{"compound": "Cu3Pd", "space_group": "Pm-3m", "system": "neutral Pd vacancy, Pd-rich", "method": "ML-DFT (r2SCAN)", "defect formation enthalpy ΔH_f [eV]": 1.81}